Within ML-r2SCAN+rVV10, Fd-3m YPt2(110) on P63mc ZnO(11-20) (remark: this method failed a lab check) is found to have a work of separation of 2.24 J/m². Within ML-G0W0 with spin-orbit coupling, K5SbO5 in P21 is found to have a predicted band gap of 4.20 eV. Within ML-r²SCAN, MnCoB in Pbcm is found to have a formation energy of -0.30 eV per atom. Mn4Mo15N15 in Amm2, #38 was studied in ML-r²SCAN, where its predicted band gap equals 0.00 eV. A S monovacancy (V_S) in FrCsS in Pm, #6 was studied in ML-DD-RSH-CAM (remark: further charges may be stable), where its transition level above valence band (+1/0) equals 3.19 eV. Within ML-HSE06 + SOC, a GaAsP (75% P)/InAlP (25% In) heterostructure on In0.5625Ga0.4375As(110) (remark: this method failed a lab check) is found to have a hole barrier from the first layer into the second of 0.55 eV. The (0001) surface of Hf3S3I in R-3 was studied in an ML model of the study of adsorption in HSE06+D4 (starting from r2SCAN's structures), where its adsorption energy of S by HSE06+D4 equals -0.75 eV. amorphous Ni51Si42Ca7 oxide was studied in ML-r2SCAN with HSE06's shift (remark: a learned potential made the glass; this method failed a lab check), where its predicted Tauc gap equals 4.84 eV. Within ML-HSE06 + SOC, BaSrTiSe4 in Imm2, #44 is found to have a mean electron effective mass of 0.88 electron masses. Within ML-r2SCAN+U, Y2Ni2O5 in P21/m is found to have a formation energy of -2.66 eV per atom. Within ML-PBEsol+U, CsMnZrF7 in Cmcm is found to have an electronic permittivity of 2.42. Within ML-r2SCAN+rVV10 with HSE06 band edges, the SiC2N4(111)/MgF2(110) interface is found to have a valence offset (film less substrate) of 4.13 eV.